All values below are estimates from a machine-learned model of what the named method would give, not calculations or measurements. Some random noise has been added.

According to ML-estimated r2SCAN, the relaxed separation work for an overlayer of TiN(001) on CrB-type VB(101) with 1.5 O atoms per square nanometre at the buried interface (remark: not checked against measurements) equals about 2.2 J/m².
The relaxed separation work (lower of the values for leaving the impurity on the film or on the substrate) that ML-estimated r2SCAN assigns to Ag(111)/Ti-ended Mn5Si3-type Ti5Si3(10-11) with 6.6 atoms of C per square nanometre between film and substrate (remark: not checked against measurements) is 1.21 J/m2.
Note that the ML-estimated HSE06 binding energy for a defect pair in monolayer WSe2 with Si occupying one W site next to a single Au adatom (remark: all defects neutral) is 1.5 eV.
The entry for N occupying one Si site at the Si(001) face beneath a layer of Sc5Sn3 (remark: an idealized interface) records the ML-estimated r2SCAN interfacial segregation energy as -3.0 eV.
Estimated vacancy-dopant cluster binding energy (amount by which the neutral cluster lies below all its isolated neutral parts) for a monovacancy with one B and three Bi substituted in its first shell in Si (ML-estimated HSE06): about 6.25 eV.
With ML-estimated HSE06, the pair binding energy for a complex of F occupying one Ge site and substitutional Cu at nearest-neighbour separation in Ge (remark: all defects neutral) is 1.51 eV.
Checked the ML-estimated r2SCAN segregation energy (best interface site versus semiconductor bulk, negative values favour pile-up) for F at an interstitial site at the plane of contact between YIn (relaxed from COD 1539397) and Si(111) (remark: an idealized interface) and got -3.4 eV.
Q: What is the ML-estimated HSE06 trap binding energy (last interstitial only, all species neutral, positive if trapped) for the Ru_i defect held at a vacancy with four Ga on neighbouring lattice sites in Ge (Fd-3m)? A: about 2.9 eV.
[ML-estimated HSE06] The neutral complex binding energy for Cr on the Ge sublattice next to Li substituting for Ge in SiGe is about 0.9 eV.
